Estimates, from a fitted model

# ML-estimated bulk modulus [GPa]; ML-estimated volume per atom [Å³]; ML-estimated Debye temperature [K]; ML-estimated highest phonon frequency [cm^-1]
Cu3Ga0.25Ge0.75 128, 12.59, 330, 250
Mn2.9Ca0.1Al2Si3S12 55, 20.1, 360, 570
Hf2Lu7 56, 27.6, 190, 120
Hf4Ag5F21 59, 13.47, 220, 570
NbP2 181, 15.59, 600, 450
tetragonal CsP [I41md] 16.4, 35.6, 140, 430
Mg0.4Mn0.6O 156, 10.35, 630, 460
Cr2K3Br9 15.1, 30.0, 150, 270
Au4MgCa 93, 19.42, 180, 230
Bi3FeGd 56, 26.0, 150, 180
CsErTe2 29.8, 38.2, 160, 140
Zr2SiSn 121, 20.0, 370, 380
CaCs2H4 14.8, 24.0, 210, 1000
orthorhombic MnPdS2O6 [Pnma] 34.0, 13.91, 280, 1100
Ga2PrAs2 73, 22.8, 290, 250
Ga3Y2 77, 21.8, 340, 240
Ba0.5Ca0.5TiO3 143, 12.12, 500, 740
ErHf1.6Fe2.4P12 140, 15.03, 570, 490
Sm2Zr1.6Ti0.4O7 171, 13.23, 510, 780
Ga2SiO5 147, 11.00, 600, 1100
Nb0.3Mo0.7 239, 16.29, 400, 290
C18H4Ca12Al 66, 14.27, 450, 2400
NdB2O 160, 11.97, 540, 1000
GdSi2 91, 18.61, 340, 410